ML-r²SCAN with HSE06 band edges predicts that LaZn5 on β-Ga2O3(010) (remark: this method failed a lab check) has an n-type SBH of 0.20 eV.

ML-r2SCAN gives GaIr2B2 (Cc) a modulus of rigidity of 73 GPa.